# Estimates from a network trained on simulations for possibly hypothetical materials (not calculations)

We ran ML-r2SCAN+rVV10 on Imma Zn2SnO4(001) [spinel (100)] on P42/mnm ZnH2(101) (remark: this method failed a lab check) and found that its work of interfacial separation is 1.38 J m⁻².

When monoclinic Ba6 Cu1 O12 Ru2 [C2/m] is calculated with ML-r²SCAN, the effective mass of electrons is 11.3 mₑ.

When the (100) surface of Ra4MgGe2N6 [C2/c] is calculated with ML-r²SCAN, the surface energy σ is 0.55 J m⁻².

We ran ML-r²SCAN on tetragonal Au1 Co2 Ga4(111) surface [P4/mmm] and found that its E_vac − E_F is 4.45 eV.

We ran ML-r2SCAN with HSE06 band edges on a film of Mg5Ga2 on SiGe (110) (remark: this method failed a lab check) and found that its n-type SBH is 0.69 eV.

We ran ML-r2SCAN+rVV10 on orthorhombic Ge2 Y1 Zr1 [Amm2] and found that its modulus of rigidity is 68 GPa.

When amorphous Sb86Ta14 oxide is calculated with an ML model of a learned potential, the specific mass is 4.78 g/cm3.

We ran ML-r²SCAN on a-ZrTaGeOx (Zr:Ta:Ge = 41:32:27) (remark: a learned potential made the glass) and found that its zero-frequency dielectric constant is 16.0.

We ran ML-r²SCAN on monoclinic In1 Ir1 Sc3 [C2/m] and found that its modulus of rigidity is 38.8 GPa.

When Cr3Al/amorphous Al2O3 is calculated with ML-r²SCAN (remark: a learned potential made the glass; this method failed a lab check), the effective workfunction Φ_eff is 3.90 eV.

When largely disordered ZrNb on amorphous SiO2 is calculated with ML-r²SCAN (remark: a learned potential made the glass), the unrelaxed interfacial separation energy per unit area is 3.24 J m⁻².

We ran ML-r²SCAN on monoclinic I2 La6 O20 Zn5 [C2/c] and found that its E_f is -2.30 eV atom⁻¹.